Surrogate-model predictions

bixbyite Y2O3, nearest-neighbor pair of substitutional lanthanum on the yttrium sublattice and substitutional calcium on the yttrium sublattice | surrogate HSE06 (remark: shallow levels aren't counted) | +1/0 level, VBM-referenced: 0.54 eV
monoclinic HfO2, Mn at a site normally held by Hf next to S on the O sublattice | ML-estimated HSE06 (remark: shallow levels aren't counted) | -1/-2 thermodynamic level (from VBM): 3.14 eV
zinc-blende GaAs, Be occupying one Ga site and the Ge-on-Ga substitution side by side | surrogate HSE06 | energy gain upon Be_Ga(-1) + Ge_Ga(+1) → Be_Ga–Ge_Ga(0): 0.27 eV
InGaZnO4 (P2/m), complex of Re in place of one In atom and an extra, interstitial O atom, an ordered alloy | ML-predicted HSE06 (remark: shallow levels aren't counted) | +4/+3 ionization level above the VBM: 0.96 eV
anatase TiO2 (I41/amd), one Cu atom in place of a host Ti atom next to Ga occupying one Ti site | ML-HSE06 | binding energy, neutral complex from neutral partners: 0.7 eV
wurtzite AlN, C on N's site next to interstitial N | estimated HSE06 | binding energy associated with C_N(-1) + N_i(0) → C_N–N_i(-1): 0.85 eV
CaF2 (Fm-3m), migration of interstitial N, fluorite-type, charge 0 | ML-HSE06 | migration barrier: 0.74 eV
β-Si3N4 (P63/m), Zr on Si's site next to interstitial vanadium (V, which isn't a vacancy) | surrogate HSE06 | pairing energy (positive means attraction) for neutral defects: 1.11 eV